## amorphous indium niobium oxide (Nb/(In+Nb) = 0.33)
ML-r²SCAN+rVV10 results
remark: a learned potential made the glass
density: 6.13 g/cm^3

## amorphous tin tungsten gallium oxide (W/(Sn+W+Ga) = 0.28, Ga/(Sn+W+Ga) = 0.1)
ML-r²SCAN+rVV10 results
remark: a learned potential made the glass
density: 6.37 g/cm^3

## amorphous HfSrSiON (33.3 at.% Hf, 5 at.% Sr, 3.3 at.% Si, 18.7 at.% O and 39.7 at.% N)
ML-r²SCAN+rVV10 results
remark: a learned potential made the glass
density: 8.87 g/cm^3

## amorphous Ge–Sb–Te–S (20 at.% Ge, 16 at.% Sb, 47 at.% Te and 17 at.% S)
ML-r²SCAN+rVV10 results
remark: a learned potential made the glass
density: 5.10 g/cm^3